Estimates, from a fitted model

compound | ML-estimated band gap [eV]
Gd2 O10 Y4 Zn1: 5.16
Dy11 Li6 O22 Rb5: 5.52
Dy2Hf0.05Ti1.95O7: 3.60
Cu2 Fe1 Ge1 S1 Se3: 1.49
Bi2 Br8 Hg3 S2: 2.76
Ga1 In1 Se3 Te1 Zn1: 2.00
RuAs0.97Cr0.03S [P21/c]: 1.02
Bi2 O1 Se2: 0.64